Estimates for ideal, clean interfaces

According to estimated r²SCAN+rVV10, cubic SrHg(100) covered by hexagonal ScB2(10-11) has a work of separation of 1.68 J/m².
At the estimated r²SCAN+rVV10 level, I41/amd MoB(001) on P4/mmm MnPt(001) shows a work of separation of 4.32 J/m².
According to estimated r²SCAN+rVV10, Im-3m Ra(110) on P212121 BeO2H2(001) (remark: this method failed a lab check: work of separation) has a work of separation of 0.49 J/m².
According to estimated r²SCAN+rVV10, cubic ZnTe(111)B covered by hexagonal Hf3Al3C5(0001) (remark: this method failed a lab check: work of separation) has a work of separation of 1.32 J/m².
According to estimated r²SCAN+rVV10, Pm-3m HoRh(110) on Pm-3m NiAl(111) has a work of separation of 3.31 J/m².
According to estimated r²SCAN+rVV10, tetragonal BAsO4(100) covered by tetragonal CoPt(100) (remark: this method failed a lab check: work of separation) has a work of separation of 1.86 J/m².
According to estimated r²SCAN+rVV10, Pm-3m NbO(100) on I4/mmm TiH2(112) has a work of separation of 3.62 J/m².
According to estimated r²SCAN+rVV10, tetragonal InBi(001) covered by tetragonal Fe2B(001) has a work of separation of 1.37 J/m².
According to estimated r²SCAN+rVV10, tetragonal AgInTe2(110) covered by cubic CoSb3(110) has a work of separation of 0.95 J/m².
According to estimated r²SCAN+rVV10, orthorhombic ScGe(010) covered by orthorhombic Zr2Se(110) has a work of separation of 2.4 J/m².
At the estimated r²SCAN+rVV10 level, tetragonal Sr4As2O(101) covered by cubic Ag(100) (remark: this method failed a lab check: work of separation) shows a work of separation of 1.04 J/m².
According to estimated r²SCAN+rVV10, cubic La2Sn2O7(100) covered by tetragonal BaMoO4(112) has a work of separation of 0.91 J/m².
At the estimated r²SCAN+rVV10 level, Pm-3m CsBr(110) on I-42d CuInSe2(103) shows a work of separation of 0.24 J/m².
According to estimated r²SCAN+rVV10, I4/mmm HfH2(101) on R-3m CaCN2(11-20) (remark: this method failed a lab check: work of separation) has a work of separation of 0.83 J/m².
According to estimated r²SCAN+rVV10, Cmc21 Ge2ON2(100) on Pnma GdAlO3(100) has a work of separation of 3.07 J/m².
At the estimated r²SCAN+rVV10 level, cubic Au(100) covered by hexagonal RhTe(10-10) shows a work of separation of 1.27 J/m².
At the estimated r²SCAN+rVV10 level, monoclinic As2Se3(010) covered by cubic ThP(100) (remark: this method failed a lab check: work of separation) shows a work of separation of 0.8 J/m².
According to estimated r²SCAN+rVV10, I4/mmm HfH2(101) on P-31c Ti6O(0001) has a work of separation of 3.46 J/m².
At the estimated r²SCAN+rVV10 level, cubic Fe4N(100) covered by cubic TbAs(100) shows a work of separation of 2.66 J/m².
At the estimated r²SCAN+rVV10 level, orthorhombic BaSiO3(001) covered by monoclinic SrGa4O7(100) shows a work of separation of 1.58 J/m².
According to estimated r²SCAN+rVV10, rhombohedral NiS(11-20) covered by cubic Co2MnGe(110) has a work of separation of 2.35 J/m².
According to estimated r²SCAN+rVV10, P63/mmc Hf(10-11) on P-3m1 SiTe2(10-10) has a work of separation of 2.81 J/m².
According to estimated r²SCAN+rVV10, Fm-3m YB12(110) on Cmcm NiB(010) has a work of separation of 3.02 J/m².
At the estimated r²SCAN+rVV10 level, tetragonal TaP(103) covered by hexagonal Be(10-11) shows a work of separation of 2.58 J/m².
According to estimated r²SCAN+rVV10, tetragonal Bi2MgO6(100) covered by orthorhombic ScSi(001) (remark: this method failed a lab check: work of separation) has a work of separation of 4.9 J/m².
At the estimated r²SCAN+rVV10 level, hexagonal ZrTe(10-10) covered by cubic Cu3Au(100) shows a work of separation of 1.42 J/m².
At the estimated r²SCAN+rVV10 level, cubic Pd3Sn(110) covered by orthorhombic NiSi(001) shows a work of separation of 3.67 J/m².
According to estimated r²SCAN+rVV10, rhombohedral AgScO2(01-12) covered by orthorhombic SrSn(001) (remark: this method failed a lab check: work of separation) has a work of separation of 0.85 J/m².
According to estimated r²SCAN+rVV10, cubic PbS(100) covered by tetragonal Ni3P(100) (remark: this method failed a lab check: work of separation) has a work of separation of 1.59 J/m².
At the estimated r²SCAN+rVV10 level, cubic Rb2Se(110) covered by cubic Y2C3(110) (remark: this method failed a lab check: work of separation) shows a work of separation of 0.96 J/m².
At the estimated r²SCAN+rVV10 level, orthorhombic Sr2Sn(001) covered by tetragonal WSi2(101) (remark: this method failed a lab check: work of separation) shows a work of separation of 1.64 J/m².
According to estimated r²SCAN+rVV10, cubic Y2Ti2O7(100) covered by orthorhombic Ta5B6(010) (remark: this method failed a lab check: work of separation) has a work of separation of 1.38 J/m².